Machine-learning estimates, not calculations

When P63/mmc MnSb(10-10) on Fm-3m TiC(100) is calculated with ML-r2SCAN+rVV10, the work of separation is 1.53 J/m2. When half-Heusler YPtSb(110) on top of orthorhombic Ca3GeO(121) is calculated with ML-r2SCAN+rVV10, the work of separation is 1.58 J/m2. When cubic K2PdCl6(110) on top of cubic InSb(110) is calculated with ML-r2SCAN+rVV10, the work of separation is 0.69 J/m2. We ran ML-r2SCAN+rVV10 on P63/mcm Sc5Ge3(10-10) on Pnnm InS(100) (remark: this method failed a lab check: work of separation) and found that its work of separation is 2.56 J/m2.